# Values estimated by a neural network for real and hypothetical materials (not simulated directly)

ML-LDA run on Ce3NS3 (Pnma) finished: estimated band gap = 0.00 eV
ML-r2SCAN run on HfIrPdZn (F-43m) finished: estimated band gap = 0.00 eV
ML-r2SCAN run on Hf2Li3P3S6Zr4 (P63/mmc) finished: estimated band gap = 0.00 eV
ML-r2SCAN run on Ge2Ho3Si3Ti17 (Pmm2) (remark: 4f levels left out) finished: estimated band gap = 0.00 eV
ML-r2SCAN run on Co2Ge7Lu3 (Cmmm) finished: estimated band gap = 0.00 eV
ML-r2SCAN run on Ca3Co2N3 (I4/mmm) finished: estimated band gap = 0.00 eV
ML-TASK run on ZnCoS2 (P-4m2) finished: estimated band gap = 1.56 eV
ML-r2SCAN run on CuPd7Sc2 (P-1) finished: estimated band gap = 0.00 eV
ML-r2SCAN run on Au6Zn8Ga (R-3) finished: estimated band gap = 0.00 eV
ML-r2SCAN+rVV10 run on ClFHLa2S3Y (P-3m1) finished: estimated band gap = 2.82 eV
ML-r2SCAN+rVV10 run on BeSi3Sb6PtSe18 (C2/c) finished: estimated band gap = 1.06 eV
ML-r2SCANh run on GaB26As27 (P21) finished: estimated band gap = 1.73 eV